Task: estimate the ML-DFT (r2SCAN) result for Sr3LaPt3OF19 (space group R-3, #148) (remark: without LO-TO splitting).
Answer: highest-frequency Γ mode without LO–TO splitting 657 1/cm